Compound	Space group	Case	Method	Remark	Result
Si0.28125Ge0.71875/Si0.9375Ge0.0625 on Si0.5Ge0.5(110)	-	-	ML-HSE06 with spin–orbit coupling	this method failed a lab check	valence band offset of the first layer with respect to the second layer 0.48 eV
Ba2Ga6O11	Pnnm	substitutional Mg on the Ga site	ML-r2SCAN with HSE06 band edges	further charges may be stable	transition level ε(+1/0) measured from the VBM 0.62 eV
amorphous Hf0.66Al0.23Y0.11O1.83	-	-	ML-r2SCAN	a learned potential made the glass	static relative permittivity 17.0
Ti4Ta3	Pmmm	-	ML-r2SCAN	-	bulk modulus B_0 139 GPa